A fitted model's guesses (not simulated directly).

[ML-r2SCAN] cubic manganese aluminum nitride Mn3AlN [Pm-3m, #221]: bulk over shear modulus = 1.53
[ML-r2SCAN] hexagonal Au5B2Pd11 [P6122, #178]: bulk over shear modulus = 4.11
[ML-r2SCAN] tetragonal CdSbSe [P4/nmm, #129]: bulk over shear modulus = 2.66
[ML-r2SCAN] cubic lithium indium fluoride Li4InF7 [F-43m, #216]: bulk over shear modulus = 2.95